orthorhombic BaO4Sm2 [Pnma] by ML-r²SCAN => F_vib(50 K) 46.5 meV per atom
non-crystalline zinc-germanium-selenium (52 at.% Zn, 13 at.% Ge and 35 at.% Se) by ML-r2SCAN+rVV10 (remark: a learned potential made the glass) => mean bond length 2.471 Å